Values estimated by a neural network (not simulated directly):

Calculations on Hf₃Zr₆ScGa₂Fe₈ (space group P-1, #2) with ML-DFT-r2SCAN yield a plasma frequency of 1.88 eV.